formula & symmetry & theory & remark & result \\
\hline
CeGa9Fe19SbRh & R3m & ML-r²SCAN+rVV10 & - & E_form -0.1 eV per atom \\
Ba2IrAgZn & P21/m & ML-r2SCAN & - & plasma frequency 2.5 eV \\
Cm AlGa3N4(010) [wurtzite (11-20)] on P4/nmm ThOTe(001) & - & ML-r²SCAN+rVV10 with HSE06 band edges & - & band offset VBM(film) − VBM(substrate) -0.8 eV \\
AgSn5Se4 & I4/m & ML-r²SCAN+rVV10 & - & bulk modulus 57 GPa \\
Ce2ThS5 & Pnma & ML-r2SCAN & - & static k value 20 \\
Li5Zr3Se8(01-18) & R3m & an ML model of the study of adsorption in HSE06 (starting from r²SCAN's structures) & - & hydrogen adsorption energy calculated with the HSE06 hybrid functional 0.3 eV \\
Y2C/Ga2AsP (001) & - & ML-r2SCAN & - & specific interface energy γi -1.8 J/m^2 \\
a-(ZnO)0.621(In2O3)0.276(B2O3)0.103 & - & ML-r2SCAN & a learned potential made the glass & static relative permittivity 13 \\